Calculated results with some random noise added

monoclinic ZrO2, titanium substitutional on zirconium next to a gallium substitutional on zirconium by approximate DFT-HSE06 (remark: the host may rearrange around Ga_Zr–Ti_Zr(+2); the host may rearrange around Ga_Zr(+1)) → pair binding energy (Ga_Zr^+ + Ti_Zr^+ → (Ga_Zr-Ti_Zr)^2+, positive if bound) -0.16 eV
HfZrO4 (space group Pc), C on O's site next to Ti on Hf's site, an ordered alloy by approximate DFT-HSE06 → pair binding energy (neutral pair from neutral constituents, positive if bound) 1.52 eV
4H-SiC (space group P63mc), As on Si's site next to P on C's site by approximate DFT-HSE06 (remark: As_Si–P_C(0) can rearrange into a lower defect) → pair binding energy (As_Si^+ + P_C^+ + 2 e⁻ → (As_Si-P_C)^0, positive if bound) 0.47 eV
α-Ge, gallium substitutional next to an arsenic substitutional by approximate DFT-HSE06 → pair binding energy (As_Ge^+ + Ga_Ge^- → (As_Ge-Ga_Ge)^0, positive if bound) 0.48 eV
Cu2O (space group Pn-3m), Cl on O's site next to a vacancy of O by approximate DFT-HSE06 → acceptor ionization energy (0/-) 1.69 eV
baddeleyite-type HfO2, hafnium vacancy next to a silicon substitutional on hafnium by approximate DFT-HSE06 (remark: the host may rearrange around Si_Hf–v_Hf(0); Si_Hf–v_Hf can rearrange into a lower defect; the host may rearrange around v_Hf(0)) → pair binding energy (neutral pair from neutral constituents, positive if bound) 1.64 eV
bixbyite Y2O3, Pt_i diffusion, neutral charge state by approximate DFT-r2SCAN → 3D migration barrier 1.21 eV
rhombohedral LaAlO3 (space group R-3c), Mg on Al's site next to Sr on La's site by approximate DFT-HSE06 → pair binding energy (neutral pair from neutral constituents, positive if bound) 0.88 eV
ZrSiO4 (space group I41/amd, no. 141), fluorine substitutional on oxygen next to a fluorine substitutional on oxygen by approximate DFT-HSE06 → pair binding energy (EF at midgap, positive if bound) -0.75 eV
β-Si3N4 (space group P63/m), P on Si's site next to interstitial H by approximate DFT-HSE06 → pair binding energy (EF at the VBM, positive if bound) -0.69 eV
zinc telluride ZnTe (space group F-43m, no. 216), tellurium vacancy by approximate DFT-HSE06 (remark: v_Te can rearrange into a lower defect) → (2+/0) thermodynamic transition level above the valence band edge 1.17 eV
wurtzite AlN (space group P63mc), Mg on Al's site next to interstitial H by approximate DFT-HSE06 → (0/2-) thermodynamic transition level above the valence band edge 4.43 eV
GeO2 (space group P3121), F migration by the interstitial mechanism, α-quartz, charge +1 by approximate DFT-HSE06 → migration barrier along [0 0 1] 1.62 eV
bcc Ta, vacancy-assisted diffusion of substitutional silicon on tantalum sites by approximate DFT-r2SCAN → 3D migration barrier 1.33 eV
tetragonal SnO, N_i diffusion, 1- charge state by approximate DFT-HSE06 (remark: In r2SCAN a form with the displaced host atom further from the guest, or the host further rearranged, lies up to 0.5 eV below the lowest compact form) → migration energy in the (0 0 1) plane 1.67 eV
zinc-blende InP, phosphorus vacancy next to a nitrogen substitutional on phosphorus by approximate DFT-HSE06 → pair binding energy (N_P^0 + V_P^3+ → (N_P-V_P)^3+, positive if bound) -0.1 eV
HfSiO4 (space group I41/amd), F migration by the interstitial mechanism, zircon-type, charge -1 by approximate DFT-r2SCAN → migration barrier along [0 0 1] 0.33 eV
2H-MoS2 (space group P63/mmc, no. 194), selenium substitutional on sulfur next to a fluorine substitutional on sulfur by approximate DFT-HSE06 → pair binding energy (F_S^+ + Se_S^0 → (F_S-Se_S)^+, positive if bound) 0.54 eV
alpha-Al2O3, zirconium substitutional on aluminum next to a hafnium substitutional on aluminum by approximate DFT-HSE06 (remark: some electrons of Hf_Al–Zr_Al(-3) may be the host's own; some electrons of Hf_Al(-2) may be the host's own) → pair binding energy (Hf_Al^2- + Zr_Al^- → (Hf_Al-Zr_Al)^3-, positive if bound) 1.8 eV
beta-Ga2O3 (space group C2/m), Zr on Ga's site next to interstitial H by approximate DFT-HSE06 → pair binding energy (Zr_Ga^+ + H_i^+ → (Zr_Ga-H_i)^2+, positive if bound) -0.23 eV
c-BN, carbon substitutional on nitrogen by approximate DFT-HSE06 → (0/-) thermodynamic transition level below the conduction band edge 4.19 eV
rutile TiO2, vacancy-assisted diffusion of substitutional sulfur on oxygen sites, 2+ charge state by approximate DFT-HSE06 → migration energy in the (0 0 1) plane 1.59 eV
diamond cubic Si (space group Fd-3m, no. 227), silicon self-interstitial next to a germanium substitutional by approximate DFT-HSE06 → pair binding energy (neutral pair from neutral constituents, positive if bound) 0.44 eV
wurtzite GaN, nitrogen vacancy next to an indium substitutional on gallium by approximate DFT-HSE06 → pair binding energy (In_Ga^0 + V_N^+ → (In_Ga-V_N)^+, positive if bound) 0.75 eV